Rough figures, taken from calculations and perturbed at random

According to approximate HSE06, a nearest-neighbor pair of In at a Hf site and Ca substituting for Hf in monoclinic HfO2 (space group P21/c) (remark: the host may rearrange around Ca_Hf–In_Hf(-1); the host may rearrange around Ca_Hf(0)) has an energy lowering upon pairing, Ca_Hf(0) + In_Hf(-1) → Ca_Hf–In_Hf(-1) of 0.36 eV.

At the approximate HSE06 level, a complex of Ge on the Al sublattice and a vacancy on the Al sublattice at nearest-neighbour separation in sapphire (Al2O3) (remark: Ge_Al–v_Al(+2) can rearrange into a lower defect; the host may rearrange around Ge_Al–v_Al(+2); Ge_Al–v_Al can rearrange into a lower defect) shows a (+2/+1) level measured from the valence band maximum of 0.62 eV.

According to approximate HSE06, a nearest-neighbor pair of an extra, interstitial H atom and a F_i interstitial in wurtzite GaN (remark: F_i–H_i can rearrange into a lower defect) has a (+1/0) level measured from the valence band maximum of -0.15 eV.

At the approximate HSE06 level, the S_Si-S_Si complex in silicon shows a Fermi-level-dependent binding energy at the valence band's top of 1.34 eV.

According to approximate HSE06, a single F atom replacing O with Ta on the Hf sublattice as its nearest neighbour in Hf0.5Zr0.5O2 in hafnia's polar orthorhombic form, with Hf and Zr in alternate (001) planes (remark: F_O–Ta_Hf(-6) may not be converged; some electrons of F_O–Ta_Hf(-6) may be the host's own) has a -2/-6 thermodynamic level below the CBM of 0.4 eV.

According to approximate HSE06, the 1NN complex of Si substituting for Al with the Sr_La substitutional defect in rhombohedral LaAlO3 (space group R-3c) has a neutral binding energy of 5.01 eV.

According to approximate HSE06, a complex of an Al_Zn substitution and tin replacing a gallium atom in InGaZnO4 (space group P2/m) (an ordered alloy) has a binding energy in the neutral charge state of -0.43 eV.

At the approximate HSE06 level, a vacant O site adjacent to a single Ca atom replacing Y in bixbyite Y2O3 shows a binding energy (positive if they attract) (Ca_Y(-1) + v_O(0) → Ca_Y–v_O(-1)) of 0.37 eV.

According to approximate HSE06, the 0 state of the interstitial Co atom in HfSiO4 (zircon-type, unpaired electrons: 1) has a migration barrier (along [0 0 1]) of 0.02 eV.

At the approximate HSE06 level, an Y atom occupying a La site paired with the O vacancy in hexagonal La2O3 (remark: a level of Y_La(-1) may be missing) shows a binding energy (positive if they attract) (Fermi level at the conduction band's bottom) of -0.07 eV.